LaGe on an AlGaN2(10-10) substrate by ML-r²SCAN with HSE06 band edges (remark: this method failed a lab check) -> Schottky barrier to the conduction band 1.78 eV
triclinic NaC5F3O4Cl2·F2O (P1, no. 1) by ML-r²SCAN+rVV10 -> formation enthalpy -1.33 eV/atom